InFe₂ datasheet
ML-estimated volume per atom (typ.): 14.15 Å³
Properties of Pb₂Se₀.₉₇O₀.₀₃I₂
ML-estimated E_g: 1.95 electronvolts
AlO4RbRh is associated with an ML-estimated volume per atom V₀ of 18.69 Å³.
Update: Dy₄Si₂Se₇S₃ ML-estimated static dielectric constant is 20.4.
The ML-estimated lattice parameter a of Fd3̄m ZrVF is close to 5.48 angstroms.
TaPd, ML-estimated ΔH_f: -0.36 eV/at. (RT)
What's the ML-estimated energy of formation of iron monochloride? It's -0.79 eV/atom.
RT ML-estimated room-temperature thermal conductivity of AgHg₁.₄₄Cd₀.₅₆AlSe₄: 0.35 W/(m K)
Pr₂Al₄O₉ displays an ML-estimated refractive index of 1.8.
The ML-estimated bulk modulus shown by Fe2B3 is 213 GPa.
Li₀.₉₂Na₀.₀₈BF₄ datasheet
ML-estimated elastic stiffness constant C12 (typ.): 4.92 GPa
This thesis concerns K₃Ba₄Ta₅Te₃O₂₇, which has an ML-estimated static permittivity of 19.3.
The ML-estimated forbidden gap of CuF₁.₈₄H₀.₁₆ has a value of 3.39 eV.
Recall that the ML-estimated index n of Sc2PClO4 is 1.9.
Inset: V₂Pb₄CO₁₁; ML-estimated fundamental band gap = 2.5 eV.
By comparison, the ML-estimated polycrystalline shear modulus of Sc2.66Cu2Sn0.34 is 45 GPa.